compound; space group; theory; result
K1 O4 Re1; Cmc2₁; ML-PBE0; estimated Eg (direct) 6.13 eV
Mo3 Na1 O12 Rb1 Te1; P31c; ML-r2SCAN; estimated Eg (direct) 3.10 eV
GaSbSeS2; Cmc21; ML-r2SCAN; net magnetic moment μ 0.000 Bohr magnetons per atom
Co1 F6 Zr1; R3̄; ML-r2SCAN+U; estimated derivative of the band gap with respect to ln V 0.15 eV
Co1 Ir1 P4; P2/m; ML-r2SCAN; intensity reflection coefficient at 450 nm 45.2 %
Co7 Pd1 Pt1; C2; ML-r2SCAN; real dielectric function ε1(633 nm) -11.0
Ga4 Ge2 La1 Pt6 Ru2 Tb1; I4̄; ML-r2SCAN; intensity reflection coefficient at 450 nm 48.4 %
Ba3 S2 Se1; P3̄m1; ML-HSE06; index of refraction 2.10
Co4 Ge1 Mn3; I4/mmm; ML-r2SCAN; logarithmic volume derivative of the magnetic moment 0.46
Ni15 Se4 Sn1; P4/m; ML-r2SCAN; electronic density of states at the Fermi level N(EF) 0.84 per eV per atom
As2 Ca3 Ga1 Li1 S2; P2/m; ML-r2SCAN; valence-band separation Ev1 − Ev2 0.185 eV
ordered Ge₀.₂Si₀.₈C; P6₃mc; ML-r2SCAN+SOC; coefficient α of the linear-in-k spin splitting in the conduction band 0.0055 eV Å
Ga16 Mg8 Pd15 Pt5; Cm; ML-r2SCAN; C13 98 GPa
C4 Hf1 N4; I4/m; ML-HSE06; estimated Eg (direct) 4.84 eV
PtCu8In3; R3m; ML-r2SCAN; intensity reflection coefficient at 633 nm 66.4 %
Co1 Fe1 O6 Te1; P1; ML-r2SCAN; cohesive energy (E_coh) 4.47 eV atom⁻¹